crystal & functional & remark & VBO (film − the substrate) [eV] \\
\hline
Fd-3m C(111) on P21/m TiS3(001) & ML-r2SCAN+rVV10 with HSE06 band edges & - & -0.96 \\
Fm-3m CeO2(110) on R3m MoS2(0001) & ML-r2SCAN+rVV10 with HSE06 band edges & - & -0.70 \\
SrHCl (001)/Rb$_{2}$TeCl$_{6}$ (100) heterointerface & ML-r2SCAN+rVV10 with HSE06 band edges & - & -0.38 \\
YTaO$_{4}$ (11-1)/Ga$_{2}$AsP (001) [zincblende (100)] heterointerface & ML-r2SCAN+rVV10 with HSE06 band edges & - & -3.98 \\
cubic ZnS (110)/SrCN$_{2}$ (11-20) heterointerface & ML-r2SCAN+rVV10 with HSE06 band edges & - & 0.68 \\
CaWO$_{4}$ (001)/SiO$_{2}$ (100) [P4$_{1}$2$_{1}$2] heterointerface & ML-r2SCAN+rVV10 with HSE06 band edges & - & 0.15 \\
BeO$_{2}$H$_{2}$ (001)/Ag$_{2}$ZnSiS$_{4}$ (010) heterointerface & ML-r2SCAN+rVV10 with HSE06 band edges & - & -2.87 \\
BaSnO$_{3}$ (100)/Sc$_{2}$S$_{3}$ (001) heterointerface & ML-r2SCAN+rVV10 with HSE06 band edges & - & -1.87 \\
AgGaTe$_{2}$ (110)/SiGe (110) heterointerface & ML-r2SCAN+rVV10 with HSE06 band edges & - & -0.49 \\
YCrO$_{3}$ (001)/GeSb$_{2}$Te$_{4}$ (0001) heterointerface & ML-r2SCAN+rVV10 with HSE06 band edges & - & -1.58 \\
Cmcm CaSO4(010) on Fd-3m Si(111) & ML-r2SCAN+rVV10 with HSE06 band edges & - & -4.37 \\
InGaP$_{2}$ (112) [zincblende (110)]/MgF$_{2}$ (100) heterointerface, coincidence cell 3 & ML-r2SCAN+rVV10 with HSE06 band edges & - & 6.13 \\
Be$_{2}$C (111)/SiO$_{2}$ (001) [P4$_{1}$2$_{1}$2] heterointerface & ML-r2SCAN+rVV10 with HSE06 band edges & - & 4.24 \\
KBr (110)/InAs (100) heterointerface & ML-r2SCAN+rVV10 with HSE06 band edges & - & -2.90 \\
CaTe (100)/ZnRh$_{2}$O$_{4}$ (100) heterointerface & ML-r2SCAN+rVV10 with HSE06 band edges & - & 0.91 \\
MgB$_{9}$N (0001)/KCuO$_{2}$ (010) heterointerface & ML-r2SCAN+rVV10 with HSE06 band edges & - & 1.32 \\
CaMg$_{2}$As$_{2}$ (0001)/Zn$_{2}$SnO$_{4}$ (001) [spinel (100)] heterointerface & ML-r2SCAN+rVV10 with HSE06 band edges & - & 2.55 \\
SnSe (100) [Pnma]/InP (100) heterointerface & ML-r2SCAN+rVV10 with HSE06 band edges & - & 0.14 \\
Sr$_{3}$GeO (010)/La$_{2}$SiO$_{5}$ (100) heterointerface & ML-r2SCAN+rVV10 with HSE06 band edges & - & 4.59 \\
Fm-3m SrF2(110) on P-3m1 MgO2H2(0001) & ML-r2SCAN+rVV10 with HSE06 band edges & - & -2.00 \\
Gd$_{2}$Ti$_{2}$O$_{7}$ (110)/rhombohedral GeTe (11-20) heterointerface & ML-r2SCAN+rVV10 with HSE06 band edges & 4f levels left out & -3.60 \\
InF$_{3}$ (10-14)/InGaN$_{2}$ (010) [wurtzite (10-10)] heterointerface & ML-r2SCAN+rVV10 with HSE06 band edges & - & -4.00 \\
LiC (101)/Cu$_{3}$VS$_{4}$ (100) heterointerface & ML-r2SCAN+rVV10 with HSE06 band edges & - & -1.41 \\
NiPS$_{3}$ (001)/Sr$_{3}$BiN (110) heterointerface & ML-r2SCAN+rVV10 with HSE06 band edges & - & -1.96 \\
cubic ZnS (110)/Ag$_{2}$SiO$_{3}$ (010) heterointerface, coincidence cell 2 & ML-r2SCAN+rVV10 with HSE06 band edges & - & 0.03 \\
Cu$_{2}$ZnSiTe$_{4}$ (110)/hexagonal CdTe (11-20) heterointerface & ML-r2SCAN+rVV10 with HSE06 band edges & - & 0.36 \\
PrOBr (001)/BaMgF$_{4}$ (010) heterointerface & ML-r2SCAN+rVV10 with HSE06 band edges & 4f levels left out & 2.58 \\
BP (110)/rhombohedral BaTiO$_{3}$ (11-20) heterointerface & ML-r2SCAN+rVV10 with HSE06 band edges & - & 2.82 \\
Fm-3m CdO(100) on C2/c CaAl4O7(100) & ML-r2SCAN+rVV10 with HSE06 band edges & - & 0.89 \\
P3221 SiO2(01-11) on C2221 Y3TaO7(110), fit 2 & ML-r2SCAN+rVV10 with HSE06 band edges & - & -1.31 \\
P63cm GdInO3(11-20) on I41/amd ScPO4(110) & ML-r2SCAN+rVV10 with HSE06 band edges & 4f levels left out & 1.05 \\
NaCl (100)/KPrS$_{2}$ (10-14) heterointerface, coincidence cell 2 & ML-r2SCAN+rVV10 with HSE06 band edges & 4f levels left out & -2.35 \\